Estimated by a model fitted to DFT

crystal & method & remark & interfacial work of separation [J/m^2] \\
\hline
Ir3Si(001) (I4/mcm) deposited on RuGe(100) (P2_13) & ML-r2SCAN+rVV10 & this method failed a lab check: work of separation & 4 \\
P-3m1 SrMg2As2(0001) on F-43m InAs(111)A & ML-r2SCAN+rVV10 & - & 0.9 \\